Learned estimates of DFT results (not calculations)

- FrCuZrS3 (space group No. 63), Nb incorporated on the Zr sublattice: ML-r2SCAN+rVV10 with HSE06 band edges (remark: further charges may be stable) transition level above valence band (+1/0) 0.8 eV
- cubic AlN (space group No. 216), In incorporated on the N sublattice: ML-DFT-HSE06 (remark: further charges may be stable) transition level above valence band (+1/0) 3.3 eV
- ScTa9Al2N18 (space group No. 1), Ta self-interstitial: ML-r2SCAN with HSE06 band edges (remark: further charges may be stable) transition level above valence band (+1/0) 2.2 eV
- GeO2 (space group No. 14), vacant Ge site: ML-r2SCAN+rVV10 with HSE06 band edges (remark: further charges may be stable) transition level above valence band (+1/0) 1.3 eV